ML estimates for real and hypothetical materials (not first-principles results).

We ran ML-r2SCAN+rVV10 on amorphous Mo92Al8 oxide (remark: a learned potential made the glass) and found that its Young's modulus (Y) is 41.2 GPa.
When amorphous Al16Te84 is calculated with ML-r2SCAN+rVV10 (remark: a learned potential made the glass), the Young's modulus (Y) is 20.7 GPa.